Surrogate-model predictions

Within ML-predicted r2SCAN+rVV10, Fm-3m TaC(100) on F-43m TaRuSb(100) (remark: this method failed a lab check: work of separation) is found to have a work of separation of 2.17 J/m².
Fd-3m LiGa(111) on Pmmn Cu3Al(100) was studied in ML-predicted r2SCAN+rVV10, where its work of separation equals 1.54 J/m².
NiAl(110) bonded to BeO(112̄0) was studied in ML-predicted r2SCAN+rVV10 (remark: this method failed a lab check: a work of adhesion's change between two substrates), where its work of separation equals 0.5 J/m².
Within ML-predicted r2SCAN+rVV10, the ZrW₂(111)/Ge(111) interface (remark: this method failed a lab check: work of separation) is found to have a work of separation of 3.27 J/m².
the TmTl(110)/Sr₃SnO(110) interface was studied in ML-predicted r2SCAN+rVV10, where its work of separation equals 1.15 J/m².
the AlInP₂(001) [zincblende (100)]/Ba₃In₂O₆(001) interface was studied in ML-predicted r2SCAN+rVV10, where its work of separation equals 0.98 J/m².
Within ML-predicted r2SCAN+rVV10, In(101) bonded to CoO-ended PtCoO₂(011̄1) (remark: this method has passed no lab check, and failed one on pairs that react) is found to have a work of separation of 2.05 J/m².
the ScAlO₃(110)/SiO₂(101) (I4̄2d) interface was studied in ML-predicted r2SCAN+rVV10, where its work of separation equals 3.44 J/m².
Ru(0001) bonded to Al-ended Ti₂AlN(0001) was studied in ML-predicted r2SCAN+rVV10 (remark: this method has passed no lab check, and failed one on pairs that react), where its work of separation equals 4.41 J/m².
Within ML-predicted r2SCAN+rVV10, Hf(0001) bonded to ZrSiO₄(101) (remark: this method failed a lab check: a work of adhesion's change between two substrates) is found to have a work of separation of 1.99 J/m².
Within ML-predicted r2SCAN+rVV10, Li(110) on ThO2(111) (fluorite structure) (remark: this method failed a lab check: a work of adhesion's change between two substrates) is found to have a work of separation of 0.74 J/m².
Within ML-predicted r2SCAN+rVV10, Pm-3m Pd3Sn(111) on Fm-3m HoAs(100) is found to have a work of separation of 1.74 J/m².
Within ML-predicted r2SCAN+rVV10, the Os(0001)/ScTe(101̄1) interface is found to have a work of separation of 3.23 J/m².
Within ML-predicted r2SCAN+rVV10, P-3m1 TiSe2(0001) on Pnma LaGaO3(110) (remark: this method failed a lab check: work of separation) is found to have a work of separation of 0.33 J/m².
the YCu₅(112̄1)/TaAs₂(101̄) interface was studied in ML-predicted r2SCAN+rVV10, where its work of separation equals 2.27 J/m².
the TiTe₂(0001)/cubic ZnS(100) interface was studied in ML-predicted r2SCAN+rVV10 (remark: this method failed a lab check: work of separation), where its work of separation equals 0.27 J/m².